Learned estimates of DFT results.

NaNi34Zn23GaPt5 in Cmmm, (001) surface
functional: an ML model of the study of adsorption in HSE06+D4 (starting from r²SCAN's structures)
O adsorption energy (HSE06+D4): 0.26 eV

HfMoSe3Te in P-3m1, (0001) slab
functional: ML-BEEF-vdW, on RPBE's structures
CO adsorption energy (BEEF-vdW): -0.08 eV

Ga7Sb8Sc in Cm, (010) slab
functional: ML-RPBE
RPBE ΔE_ads(*H): 0.39 eV

Ni3Pb2 in R-3m, (0001) slab
functional: ML-RPBE
RPBE ΔE_ads(*H): -0.23 eV

Nb2RuZr2 in Pm, (001) slab
functional: an ML model of the study of adsorption in HSE06 (starting from r²SCAN's structures)
energy of hydrogen adsorption with the Heyd–Scuseria–Ernzerhof (HSE06) functional: -1.13 eV

C2HfV3 in P4/mmm, (112) slab
functional: ML-BEEF-vdW, on RPBE's structures
OH adsorption energy (BEEF-vdW): -2.28 eV

CaSnSr in P-62m, (11-21) slab
functional: ML-RPBE
RPBE ΔE_ads(*H): -0.47 eV

Co5La4Mn6Te3 in C222, (010) slab
functional: ML-RPBE
RPBE ΔE_ads(*N): -0.92 eV

ZrMnSbTeO7 in R-3, (21-31) surface
functional: ML-r²SCAN
H adsorption energy (r2SCAN): -1.02 eV

CrCu3Pt4 in I4/mmm, (101) slab
functional: an ML model of the study of adsorption in HSE06 (starting from r²SCAN's structures)
energy of hydrogen adsorption with the Heyd–Scuseria–Ernzerhof (HSE06) functional: -0.67 eV

BiCLa4Te in Cmcm, (001) slab
functional: an ML model of the study of adsorption in HSE06 (starting from r²SCAN's structures)
energy of oxygen adsorption with the Heyd–Scuseria–Ernzerhof (HSE06) functional: -2.95 eV

Bi8Ga4K3Na9Te24 in Cm, (10-2) slab
functional: an ML model of the study of adsorption in HSE06+D4 (starting from r²SCAN's structures)
H adsorption energy (HSE06+D4): 0.26 eV